Approximate values: calculated results with some random noise added.

The predicted pair binding energy (neutral defects, isolated defects minus complex) for Sn_Ga-V_In in indium gallium zinc oxide (P2/m, No. 10, ordered alloy phase) (remark: Sn_Ga–v_In(0) can rearrange into a lower defect; Sn_Ga–v_In can rearrange into a lower defect; the host may rearrange around v_In(0)), using approximate HSE, is 1.73 eV.
The segregation energy relative to the bulk that approximate HSE06+SOC assigns to Ga_Si at the a-Ti₀.₅₀Si₀.₅₀/Si contact (plane 3, site 4, 4 Si neighbours, sample 14) is -1.1 eV.
Applied to S_O-Fᵢ in monoclinic hafnium(IV) oxide (P2₁/c, No. 14) (remark: S_O–F_i can rearrange into a lower defect), approximate r²SCAN gives the metastable acceptor ionization energy (0/−1) as 1.4 eV.
What does approximate r2SCAN+rVV10 with HSE06 band edges give for the conduction band offset of La₄Ti₃O₁₂ with respect to CaGeN₂ of a La₄Ti₃O₁₂ (01-12) (R-3)/CaGeN₂ (101) (I-42d) stack? -0.8 eV.
Estimated pair binding energy (neutral defects, isolated defects minus complex) for Si on Ga's site next to Si on In's site in CuAu-I ordered InGaAs2 (P-4m2, an ordered alloy) (remark: Si_Ga–Si_In(+2) can rearrange into a lower defect) (approximate HSE): -0.41 eV.
For As_Si at the a-Ti₀.₅₀Si₀.₅₀/Si contact (plane 5, site 1, 4 Si neighbours, sample 11), the segregation energy relative to the bulk expected from approximate HSE06+SOC is -0.22 eV.
